All results below come from a machine-learned surrogate that estimates what the named method would give; none is a calculation or measurement. Some random noise has been added.

Here the relaxed film-substrate work of separation for the CuAu (101)/ZnF₂ (110) junction incorporating N at a dose of 8.1e14 cm^-2 (remark: not checked against measurements) is given by estimated DFT (r2SCAN) as 0.13 J/m².
Entry for a Pd–Ag defect pair (Pd_{Si}–Ag_{Si}) in zinc-blende silicon carbide: estimated hybrid DFT (HSE06) complex binding energy (positive means attraction) for neutral pair from neutral constituents = about 0.6 eV.
The estimated DFT (r2SCAN) interfacial segregation energy (energy at the preferred interface site, taking the semiconductor interior as zero) for the Pd_i defect at an interface site in the Re/Ge (100) stack (remark: an idealized interface) is -1.8 eV.
The estimated DFT (r2SCAN) number for the minimum segregation energy (interface minus semiconductor interior, at the most favourable site) of one Ru atom in an interstitial position placed at the NbAl₃ (D022)-on-Si (100) interface (remark: an idealized interface) is -2.2 eV.
The dopant segregation energy (best interface site relative to the semiconductor interior, negative if the interface is preferred) for Nb₆C₅ on Si (111) with substitutional N at the interface (remark: an idealized interface), according to estimated DFT (r2SCAN), is -4.5 eV.
For a system consisting of the gold–rhenium complex (Au_Ge–Re_Ge) in Ge (germanium), the estimated hybrid DFT (HSE06) association energy for neutral pair from neutral constituents (positive if bound) is about 0.05 eV.
